ML-r2SCAN+rVV10 gives Se7H15NO5 (P2_1, No. 4) an estimated energy band gap of 2.90 eV.

ML-r2SCAN+rVV10 with HSE06 band edges predicts that the Td-MoTe2–single-layer antimony telluride interface (remark: this method failed a lab check) has an E_c − E_F at the interface of 0.32 eV.

ML-r2SCAN, quasi-harmonic to first order gives PbLa3VO8 (Cmcm, No. 63) a direction-averaged linear expansion coefficient α_L(300 K) computed with the r2SCAN functional of 9.0 ppm/K.

ML-r2SCAN+U predicts that GePb2O4 (I4_1/amd, No. 141) (at 300 K) has an isotopically pure lattice thermal conductivity of 1.53 W m⁻¹ K⁻¹.

ML-r2SCAN+rVV10 gives CuNbO3(021) covered by silver(110) (remark: this method failed a lab check) a W_sep of 0.91 J/m^2.

ML-HSE06 + spin-orbit coupling gives InAs1−xPx (x = 0.25)/InxAl1−xAs (x = 0.25) on a (110) InP substrate (remark: this method failed a lab check) an E_v(InAs0.75P0.25) - E_v(In0.25Al0.75As) of 0.37 eV.

ML-DFT-r2SCAN gives Tl4ZnBeSn2Te8 (P21/m) a ΔH_f of -0.35 eV atom⁻¹.

ML-DFT-r2SCAN predicts that Ti6Cr2FeN12 (Cm, No. 8) has an estimated energy band gap of 0.00 eV.

ML-DFT-r2SCAN gives FeAu3Sn2 (P6_3/mmc, No. 194) an estimated energy band gap of 0.00 eV.

ML-DFT-r2SCAN gives the crystalline Ti3YN4/amorphous silica interface (remark: a learned potential made the glass) an unrelaxed work of adhesion of 1.17 J/m^2.

ML-DFT-r2SCAN predicts that Mg2HfZrN4 (R-3m) has an estimated energy band gap of 1.55 eV.

ML-r2SCAN+rVV10 with HSE06 band edges predicts that the bcc tungsten(111)/magnesium titanate (0001) interface (remark: this method failed a lab check) has an E_c − E_F at the interface of 0.65 eV.

ML-DFT-r2SCAN predicts that YTaNi2 (P4/mmm) has an estimated energy band gap of 0.00 eV.

ML-DFT-r2SCAN gives Ta6MnCu2 (P-62m, No. 189) a Drude plasma energy ħΩ_p of 3.57 eV.

ML-r2SCAN+rVV10 with HSE06 band edges predicts that CuAu(101) on ZrO2(001) (tetragonal zirconia structure) has an E_c − E_F at the interface of 1.33 eV.

ML-r2SCAN+U gives Mg2EuAs2 (P6/mmm, No. 191) a modulus of elasticity in shear of 37.9 GPa.